SrAg2GeSeO3 (Pc, monoclinic) by ML-r²SCAN+rVV10 shifted to the HSE06 gap => direct optical absorption onset E_onset at 10 μm⁻¹ 3.69 eV
Ba2Pt3O8 (barium platinum oxide) (C2/m, monoclinic) by ML-r²SCAN shifted to the HSE06 gap => direct optical absorption onset E_onset at 10 μm⁻¹ 3.48 eV
YLaTiO5 (yttrium lanthanum titanium oxide) (P-1, triclinic) by ML-r²SCAN shifted to the HSE06 gap => direct optical absorption onset E_onset at 10 μm⁻¹ 5.55 eV
BaSrY2Lu2O8 (P-6, hexagonal) by ML-r²SCAN shifted to the HSE06 gap+SOC => direct optical absorption onset E_onset at 10 μm⁻¹ 5.68 eV
BaMn(ClO4)2 (R-3m) by ML-r²SCAN shifted to the HSE06 gap => direct optical absorption onset E_onset at 10 μm⁻¹ 7.08 eV
Ba2EuCdP8 (barium europium cadmium phosphide) (P21, monoclinic) by ML-r²SCAN+rVV10 shifted to the HSE06 gap => direct optical absorption onset E_onset at 10 μm⁻¹ 1.73 eV
C24H24CuN6O14S2 (P-1) by ML-r²SCAN+rVV10 shifted to the HSE06 gap => direct optical absorption onset E_onset at 10 μm⁻¹ 4.39 eV
LaAlBSe4 (Cmm2, orthorhombic) by ML-r²SCAN shifted to the HSE06 gap => direct optical absorption onset E_onset at 10 μm⁻¹ 2.80 eV